Estimates, from a fitted model

Columns: ML-estimated elastic constant C44 [GPa]; ML-estimated Debye temperature [K]; ML-estimated ΔH_f [eV/atom]
KSc2Cl7: 8.2, 225, -2.38
Zn2Ag intermetallic (P63/mmc): 32.0, 292, -0.08
Na4ZnH2PbO6: 27.1, 335, -1.47
FeMn2: 116, 443, -0.04
cadmium bromide (CdBr): 8.2, 138, -0.80
Rb2SeBr6: 9.4, 138, -1.03
ZnHCl0.1F0.9: 17.0, 305, -1.27
DyFe1.3Cr0.7: 30.7, 251, -0.05